Ta (Im-3m), dilute P solute
functional: ML-r2SCAN
E_sol relative to the pure solute element: -0.7 eV

K3Lu3SnSe7 (Pna21), (011) surface, from the bulk band edges
functional: ML-r2SCAN+rVV10
ionization potential (IP): 4.3 eV

Ti4Ge(PO4)6 (No. 146), O diffusion via vacancies, ion charge: -2, path: the easiest
functional: ML-r2SCAN+U on a learned potential's paths
migration energy: 0.9 eV

Ca2Hf3TiC2 (No. 166)
functional: ML-r2SCAN
estimated VBM–CBM gap: 0.0 eV

Sr2ZnCd3P4 (No. 164)
functional: ML-r2SCAN
remark: without LO-TO splitting
highest Γ-point phonon frequency: 278 cm⁻¹

amorphous Sb23Si9Ge13Te55
functional: an ML model of a learned potential
mass density (ρ): 5.4 g/cm^3

bilayer ZrTiS4
functional: ML-r2SCAN+rVV10
remark: this method failed a lab check
work of adhesion: 0.30 J/m²

amorphous 45.7In2O3-25.2SiO2-11.8Bi2O3-17.3GeO2 (mol%)
functional: ML-r2SCAN with HSE06's shift
remark: a learned potential made the glass; this method failed a lab check
estimated optical band gap Eg from the Tauc plot: 3.1 eV